Learned estimates of DFT results for possibly hypothetical materials:

crystal	space group	system	method	remark	result
W6Nb5Li	Immm	-	ML-GGA-PBEsol	-	shear modulus 70 GPa
ZnMo$_2$SiO$_4$(PO$_4$)$_2$(111)	C2/c	-	ML-r²SCAN+rVV10	-	E$_{vac}$ − E$_{VBM}$ 5.51 eV
Y$_{12}$Ti$_3$Al$_7$Ir$_2$Rh$_{10}$(01$\bar{1}$3)	P3m1	-	ML-r²SCAN	-	work function φ 3.42 eV
Ibam Ba2ZnAs2(010) on P-3m1 BaMg2Bi2(10-11), fit 3	-	-	ML-r²SCAN+rVV10	this method failed a lab check	work of separation per unit area 0.68 J/m²
copper aluminum oxide (CuAlO$_2$)	P6$_3$/mmc	Se$_{\mathrm{O}}$	ML-r²SCAN with HSE06 band edges	further charges may be stable	(0/-) charge transition level above the VBM 3.55 eV
Cd(0001) on BeO(11−20) (wurtzite structure)	-	-	ML-r²SCAN+rVV10 with HSE06 band edges	-	φ$_{Bn}$ 4.54 eV
LaTa$_2$O$_5$N(010)	P2$_1$	-	ML-r²SCAN	-	surface energy per unit area 1.28 J/m²
Fm-3m CaS(100) on Fd-3m Ca2Ta2O7(100)	-	-	ML-r²SCAN+rVV10 with HSE06 band edges	-	valence-band edge of the film above that of the substrate 0.25 eV